formula  symmetry  functional  remark  result
francium rubidium gadolinium chloride Fr2RbGdCl6  Fm-3m, No. 225  ML-r²SCAN+rVV10  -  hole mass 3.6 m_e
CdY/SiO2 interface  -  ML-r²SCAN  a learned potential made the glass  unrelaxed work of separation 2.12 J/m²
glassy 65.6HfO2·23.7MgO·7.5P2O5·3.2GeO2  -  ML-r²SCAN+rVV10  a learned potential made the glass  Young's modulus 124 GPa
intermetallic LaRh2Ni  R-3m, No. 166  ML-r²SCAN  -  predicted band gap 0.00 eV